ML estimates for possibly hypothetical materials

ML-r²SCAN run on La2PdSiAl2 (space group Pmc21) finished: ΔE_f = -0.8 eV/atom
ML-r²SCAN run on Ba₄InV (space group P2₁/m) finished: ΔE_f = -0.1 eV/atom